Surrogate-model predictions (not simulated directly)

ML-r2SCAN+rVV10 with HSE06 band edges predicts that β-YF3-type YF₃ (111) covered by Cu (111) has an electron injection barrier of 4.29 eV.

ML-r2SCAN with HSE06 band edges gives a ScCu/GaP (110) Schottky junction (remark: this method failed a lab check) an electron injection barrier of 0.99 eV.